R-3m CdCl2(0001) on I-4 ZnGa2Se4(100) | ML-r²SCAN+rVV10 | shortest interatomic distance across the interface 3.58 Å
I4/m XeIF7(001) on Pm-3m LaAlO3(100) | ML-r²SCAN+rVV10 | shortest interatomic distance across the interface 1.93 Å
monoclinic LuNbO4(010)/GaSe(0001) [P6_3/mmc] | ML-r²SCAN+rVV10 | shortest interatomic distance across the interface 3.10 Å
tetragonal ThOTe(001)/monoclinic InTaO4(110) | ML-r²SCAN+rVV10 | shortest interatomic distance across the interface 2.90 Å
tetragonal CuAlS2(101)/cubic SiC2N4(111) | ML-r²SCAN+rVV10 | shortest interatomic distance across the interface 1.82 Å
Cmmm Nb5B6(010) on P-6m2 LiPd(10-11) | ML-r²SCAN+rVV10 | shortest interatomic distance across the interface 2.36 Å
orthorhombic CaZrO3(001)/cubic Cu(111) | ML-r²SCAN+rVV10 | shortest interatomic distance across the interface 1.99 Å
orthorhombic PtF4(100)/tetragonal PbClF(001) | ML-r²SCAN+rVV10 | shortest interatomic distance across the interface 2.31 Å
rhombohedral KNdS2(10-14)/monoclinic Mg3P2O8(011) | ML-r²SCAN+rVV10 | shortest interatomic distance across the interface 2.34 Å
orthorhombic Pd3S(001)/orthorhombic Co2Si(001), fit 2 | ML-r²SCAN+rVV10 | shortest interatomic distance across the interface 2.30 Å
cubic CoSi2(111)/rhombohedral KNO3(11-20) | ML-r²SCAN+rVV10 | shortest interatomic distance across the interface 1.68 Å
orthorhombic Co2Si(101)/tetragonal SrHCl(001) | ML-r²SCAN+rVV10 | shortest interatomic distance across the interface 2.29 Å
cubic InP(111)B/monoclinic Zn3Mo2O9(10-2), fit 2 | ML-r²SCAN+rVV10 | shortest interatomic distance across the interface 2.09 Å
orthorhombic KAs(001)/rhombohedral Ba2BiSbO6(10-14) | ML-r²SCAN+rVV10 | shortest interatomic distance across the interface 2.52 Å
tetragonal LaOF(100)/AgCl(111)B [F-43m] | ML-r²SCAN+rVV10 | shortest interatomic distance across the interface 2.15 Å
cubic AlSb(110)/cubic Y3Al5O12(110) | ML-r²SCAN+rVV10 | shortest interatomic distance across the interface 1.75 Å
cubic LaSe(100)/cubic InP(100), fit 2 | ML-r²SCAN+rVV10 | shortest interatomic distance across the interface 2.88 Å
cubic Ti3AlN(100)/cubic TiRe(110) | ML-r²SCAN+rVV10 | shortest interatomic distance across the interface 2.38 Å
tetragonal Pt2Si(100)/orthorhombic Sr3Sn2O7(100), fit 2 | ML-r²SCAN+rVV10 | shortest interatomic distance across the interface 1.74 Å
Cmcm InBr(110) on Pm-3m BaSnO3(110) | ML-r²SCAN+rVV10 | shortest interatomic distance across the interface 2.23 Å
cubic YH2(111)/trigonal SnSe2(0001) | ML-r²SCAN+rVV10 | shortest interatomic distance across the interface 2.72 Å
tetragonal SrGa4(112)/cubic ZrRh3(100) | ML-r²SCAN+rVV10 | shortest interatomic distance across the interface 2.46 Å
hexagonal Tb(0001)/monoclinic ZrO2(111) | ML-r²SCAN+rVV10 | shortest interatomic distance across the interface 2.23 Å
tetragonal ZnAl2Se4(001)/monoclinic HfSe3(001) | ML-r²SCAN+rVV10 | shortest interatomic distance across the interface 2.78 Å
rhombohedral RbDyO2(10-14)/tetragonal ZnF2(100) | ML-r²SCAN+rVV10 | shortest interatomic distance across the interface 1.90 Å
orthorhombic Y3Ge5(011)/hexagonal Hf(0001) | ML-r²SCAN+rVV10 | shortest interatomic distance across the interface 2.67 Å
orthorhombic PbCl2(101)/cubic Al(100) | ML-r²SCAN+rVV10 | shortest interatomic distance across the interface 2.47 Å
P4/nmm CaHI(001) on I23 Bi12SiO20(100) | ML-r²SCAN+rVV10 | shortest interatomic distance across the interface 3.23 Å
P-4m2 AlGaAs2(001) [zincblende (100)] on Fd-3m HfMo2(111) | ML-r²SCAN+rVV10 | shortest interatomic distance across the interface 2.54 Å
cubic Pd16S7(110)/monoclinic Ni3Sn4(001) | ML-r²SCAN+rVV10 | shortest interatomic distance across the interface 2.35 Å
R-3m Pt2Te3(0001) on Cmcm Ca3VN3(100) | ML-r²SCAN+rVV10 | shortest interatomic distance across the interface 3.07 Å
orthorhombic RuAs2(101)/cubic GaN(100) | ML-r²SCAN+rVV10 | shortest interatomic distance across the interface 1.87 Å